Surrogate-model predictions

Compound, Functional, Remark, Ideal work of separation [J/m2]
Cu3Al(100) on top of VTc(110), surrogate r2SCAN+rVV10, -, 4.01
YFeO3(100) on top of AlP(110), surrogate r2SCAN+rVV10, -, 2.17
Ho2O3(100) on top of Cs2ZrCl6(100), surrogate r2SCAN+rVV10, -, 0.61
CoSn2(101) on top of Ti2O3(11-20), surrogate r2SCAN+rVV10, -, 1.02
Pb(111) on YAlO3(001) (orthorhombic perovskite structure), surrogate r2SCAN+rVV10, this method failed a lab check: a work of adhesion's change between two substrates, 0.53
Ti5Si4(100) on top of LaSn3(111), surrogate r2SCAN+rVV10, -, 2.22
YMg(100) on top of Fe(110), surrogate r2SCAN+rVV10, -, 3.16
Fe(100) on top of Ir3Si(101), surrogate r2SCAN+rVV10, -, 4.35
TiSi(001) on top of BaMoO4(101), surrogate r2SCAN+rVV10, this method failed a lab check: work of separation, 0.99
NaMgF3(010) on top of GaP(110), surrogate r2SCAN+rVV10, -, 0.38
NdS2(100) on top of ZrSe3(001), surrogate r2SCAN+rVV10, -, 0.45
FePt(100) on top of MnAs(10-10), surrogate r2SCAN+rVV10, -, 3.08